Task: estimate the ML-r2SCAN+rVV10 result for Sn2SiO4 (I41/amd).
Answer: electron effective mass 0.68 m_e

Task: estimate the ML-r2SCAN meta-GGA result for MnLi2S3 (C2/m).
Answer: electron effective mass 1.64 m_e

Task: estimate the ML-r2SCAN meta-GGA result for Al2SrBa2N4 (Pnna).
Answer: electron effective mass 0.57 m_e

Task: estimate the ML-r2SCAN+U result for CrB2F8 (C2/m).
Answer: electron effective mass 12.1 m_e

Q: What does ML-r2SCAN meta-GGA give for Bi4SnCa4 (P-43n)?
A: The electron effective mass is 0.80 m_e.

Q: What does ML-r2SCAN meta-GGA give for Bi2Sc2TmNdSe6S3 (P21/m)?
A: The electron effective mass is 0.77 m_e.

Task: estimate the ML-r2SCAN meta-GGA result for K2Se2 (P-62m).
Answer: electron effective mass 0.38 m_e

Task: estimate the ML-r2SCAN meta-GGA result for LaCaNS (R3m).
Answer: electron effective mass 0.64 m_e

Q: What does ML-r2SCAN+U+rVV10 give for WRbH2Cl8 (P-1)?
A: The electron effective mass is 4.4 m_e.

Q: What does ML-r2SCAN+rVV10 give for Cs2(OH)Br (P21/m)?
A: The electron effective mass is 0.40 m_e.

Q: What does ML-r2SCAN+U give for MnCaF6 (R-3)?
A: The electron effective mass is 7.6 m_e.

Q: What does ML-r2SCAN meta-GGA give for OsBaLi3N3 (P213)?
A: The electron effective mass is 4.3 m_e.

Q: What does ML-r2SCAN meta-GGA give for VGd7S7Se5 (C2)?
A: The electron effective mass is 7.8 m_e.

Task: estimate the ML-r2SCAN+rVV10 result for ordered Rb1.5Li0.5Te (R-3c).
Answer: electron effective mass 0.30 m_e

Task: estimate the ML-r2SCAN+rVV10 result for ordered Cs0.5Rb0.5BeSb (P-3m1).
Answer: electron effective mass 0.71 m_e

Task: estimate the ML-r2SCAN+rVV10 result for Pb2Li2TeSe2 (R-3m).
Answer: electron effective mass 0.28 m_e